Note: every value here is a machine-learned estimate of the named method's result; none was calculated or measured. Some random noise has been added.

The surrogate r2SCAN result for the interface segregation energy (referenced to the dopant inside the semiconductor, negative if the best interface site attracts it) of the Zr3Cu4Si2 (relaxed from COD 1539121)/Si (110) heterointerface hosting one platinum atom in an interstitial position (remark: an idealized interface) is about -2.6 eV.
Going by surrogate r2SCAN, the interfacial segregation energy (energy at the preferred interface site, taking the semiconductor interior as zero) for the hafnium interstitial at the interface of a-Y0.9Hf0.1O1.55 on SiGe3 (001) (remark: an idealized interface; a learned potential made the glass) should be about -4.3 eV.
The surrogate r2SCAN data give the solute segregation energy (energy with the dopant at its preferred interface site less that with it in the semiconductor) for the germanium-on-Si substitution at the interface of Si (111) with an overlayer of ScSi (remark: an idealized interface) as -0.16 eV.
Within the surrogate r2SCAN approximation, the segregation energy for the W/Ge (100) heterointerface hosting interstitial molybdenum (remark: an idealized interface) takes the value -2.8 eV.
System: one molybdenum atom in an interstitial position at an interface site in the TiNi2Ga (relaxed from COD 1522461)/Si (100) stack (remark: an idealized interface); functional: surrogate r2SCAN; interfacial segregation energy: -2.45 eV.
For an interface between ScGa and SiGe (110) containing a single bismuth atom replacing Si (remark: an idealized interface), the segregation energy (dopant energy at the best interface site minus that inside the semiconductor) at the surrogate r2SCAN level of theory is about -1.8 eV.
